Surrogate-model predictions for materials that may not exist (not first-principles results).

| crystal | space group | case | theory | remark | result |
|---|---|---|---|---|---|
| Ta3Mo | Cmmm | (151) surface | ML-DFT-r2SCAN | - | workfunction 4.57 eV |
| AgAsRh14 | Amm2, no. 38 | - | ML-DFT-r2SCAN | - | ΔH_f 0.01 eV/atom |
| Ni9Sc4Te2 | I-42m, no. 121 | - | ML-DFT-r2SCAN | - | ω_p 2.18 eV |
| Ca2O4Ti | Pbam, no. 55 | - | ML-DFT-r2SCAN | without LO-TO splitting | top zone-centre optical mode 665 cm-1 |
| TeO2 (tellurium(IV) oxide) | Fdd2, no. 43 | Mn_{Te}, at the allowed chemical potentials that minimize its formation energy | ML-r2SCAN with HSE06 band edges | further charges may be stable | defect formation energy E^f for a mid-gap Fermi level 1.41 eV |
| interface between ScIn3 and Ga2AsSb(110) | - | - | ML-r2SCAN with HSE06 band edges | this method failed a lab check | n-type barrier height 0.01 eV |
| CdMg2Te3 | P31c, no. 159 | temperature: 300 | ML-DFT-r2SCAN | - | direction-averaged phonon thermal conductivity of the isotopically pure crystal at 300 K from the Boltzmann transport equation with r2SCAN 6.0 W/(m K) |
| (100) AlBe2S2Sb surface | Imm2, no. 44 | - | ML-r2SCAN+rVV10 | - | valence band maximum below the vacuum level 5.41 eV |
| O5PtSn3 | Pm, no. 6 | - | ML-r2SCAN+rVV10 | - | G 48.5 GPa |
| GaN/In0.375Al0.5Ga0.125N heterojunction, strained to GaN (0001) | - | - | ML-HSE06+SOC | this method failed a lab check | ΔE_c (second layer relative to the first layer) -0.52 eV |
| crystalline MoSb on amorphous ZrO2 | - | - | ML-DFT-r2SCAN | a learned potential made the glass; this method failed a lab check | EWF 4.34 eV |
| monolayer WSi2N4 on a TiC(100) electrode | - | - | ML-r2SCAN+rVV10 with HSE06 band edges | this method failed a lab check | n-type barrier height 1.39 eV |
| a-AlSiON (29.4 at.% Al, 12 at.% Si, 39.2 at.% O and 19.3 at.% N) | - | - | ML-DFT-r2SCAN | a learned potential made the glass | predicted E_g (with band tails) 3.28 eV |
| (331) Mg6Se8Ti surface | Fm-3m, no. 225 | - | ML-r2SCAN+rVV10 | - | valence band maximum below the vacuum level 5.58 eV |
| amorphous germanium aluminum oxide (Al/(Ge+Al) = 0.07) | - | - | ML-r2SCAN with HSE06's shift | a learned potential made the glass; this method failed a lab check | predicted Tauc optical gap 4.83 eV |
| NiCo on amorphous SiO2 | - | - | ML-DFT-r2SCAN | a learned potential made the glass; this method failed a lab check | EWF 4.27 eV |
| GeP (germanium monophosphide) | Fm-3m, no. 225 | (100) surface plane | ML-DFT-PBEsol | - | workfunction 4.64 eV |
| crystalline WTiC2 in contact with a-ZrO2 | - | - | ML-DFT-r2SCAN | a learned potential made the glass | ideal work of separation with unrelaxed surfaces 1.64 J/m^2 |
| F2Ge6H6O2 | P21/c, no. 14 | - | ML-r2SCAN+rVV10 | - | G 8.2 GPa |
| Co2(AsO4)(OH) (cobalt(II) arsenate hydroxide) | Pnnm, no. 58 | - | ML-DFT-HSE06 | - | high-frequency dielectric constant 3.17 |
| Si3P4 | P31c | - | ML-DD-r2SCANH with spin-orbit coupling | - | predicted bandgap 1.38 eV |
| At2GeSc2 | R-3m, no. 166 | - | ML-r2SCAN+rVV10 | - | m_h* 0.59 m₀ |
| BaSi on ZnTe(001) | - | - | ML-r2SCAN with HSE06 band edges | this method failed a lab check | n-type barrier height 0.60 eV |
| Na2LiTaNb2O6 | P-6m2 | - | ML-r2SCANh | - | high-frequency dielectric constant 6.77 |